Q: What does ML-r²SCAN give for LiGaGeO4 (Imma)?
A: The electronic permittivity by r2SCAN is 3.50.

Q: What does ML-r2SCAN+rVV10 and HSE06 give for Mg₂TmKTeS₃ (C2)?
A: The electronic permittivity is 4.53.